Surrogate-model predictions

ML-HSE06 hybrid DFT predicts that W on Hf's site next to interstitial K in HfO2 [Pca21] (remark: shallow levels aren't counted) has a charge-state transition level (2+/+) referenced to the VBM of 3.35 eV.